Estimated by a model fitted to DFT

When the nearest-neighbour configuration of Ni substituting for Hf and a single Li interstitial in monoclinic HfO2 (P21/c) is calculated with ML-estimated HSE06, the neutral binding energy is 4.85 eV.